Estimates from a network trained on simulations for possibly hypothetical materials (not calculations)

ML-r²SCAN+rVV10 run on AgMg(110) deposited on SiO2(0001) (quartz structure) (remark: this method failed a lab check) finished: reversible work per unit area to separate the interface into two free surfaces = 0.22 J/m2
ML-r²SCAN+rVV10 run on amorphous Zn33.6Zr6.8Al5O54.6 (remark: a learned potential made the glass) finished: ρ = 5.23 g/cc
ML-r²SCAN+rVV10 run on Ru(0001) on W2C(111) (ζ-Fe2N structure) (remark: this method failed a lab check) finished: reversible work per unit area to separate the interface into two free surfaces = 4.37 J/m2
ML-DFT (r2SCAN) run on Sr2Li4Zn3In (P-4m2) finished: shear elastic modulus = 11.9 GPa